# Estimates from a network trained on simulations for materials that may not exist

formula & functional & remark & elastic modulus [GPa] \\
\hline
amorphous Si57Zr43 oxynitride with 39% N & ML-r2SCAN+rVV10 & a learned potential made the glass & 132 \\
amorphous Si0.93Y0.07O0.824N0.761 & ML-r2SCAN+rVV10 & a learned potential made the glass & 152 \\